# Properties predicted by machine learning for materials that may not exist

Calculations on the monoclinic Ba1 Pd1 Te2 Zn3 (010) surface (space group C2, No. 5) with ML-DFT-r2SCAN yield a surface energy σ of 0.5 J m⁻². With ML-r2SCAN+rVV10, we obtain for the neutral Se vacancy in orthorhombic Ba2 Dy3 Rb3 Se9 Sr1 (space group Cmcm, No. 63) (under selenium-rich conditions) an energy of formation of 4.8 eV. Calculations on cubic Al16 Bi1 P15 (space group I-43m, No. 217) with ML-r2SCAN+rVV10, quasi-harmonic to first order yield a direction-averaged linear expansion coefficient αL(300 K) computed with the r2SCAN functional of 3 ppm/°C. With ML-DFT-r2SCAN, we obtain for a single cobalt impurity atom in body-centered cubic molybdenum an enthalpy of solution from the pure element of 0.9 eV. With ML-HSE06, on the structure from r2SCANh, we obtain for Sr2SnO4 (space group I4/mmm) an ion-clamped dielectric constant from the HSE06 hybrid functional of 3.5. With ML-DFT-r2SCAN, we obtain for the neutral W vacancy in orthorhombic Ge1 Ta6 W5 (space group Immm, No. 71) (under tungsten-rich conditions) an energy of formation of 2.7 eV. Calculations on monoclinic Cr1 Cu1 Te4 (space group C2/m, No. 12) with ML-DFT-r2SCAN yield a Drude plasma frequency of 2.9 eV. With ML-HSE06 + spin-orbit coupling, we obtain for Hg0.25Zn0.75Se/In0.9375Al0.0625P on InP(001) (remark: this method failed a lab check) a valence band step from In0.9375Al0.0625P to Hg0.25Zn0.75Se of -0.1 eV. Calculations on cubic C3 Cu8 Gd1 Rh4 Zr2 (space group F-43m, No. 216) with ML-DFT-r2SCAN yield an E_f of -0.3 eV per atom. With ML-r2SCAN+rVV10, we obtain for Se0.84Sb0.11As0.05 glass (remark: a learned potential made the glass) a Young's modulus E of 14 GPa. Calculations on a HfC(100) (Fm-3m)/GeSe(001) (Pnma) stack with ML-r2SCAN+rVV10 (remark: this method failed a lab check) yield a work of separation (WoS) of 0.9 J m⁻². Calculations on Os(0001) on a CaWO4(112) (scheelite structure) substrate with ML-r2SCAN+rVV10 with HSE06 band edges yield an n-type SBH of 1.6 eV.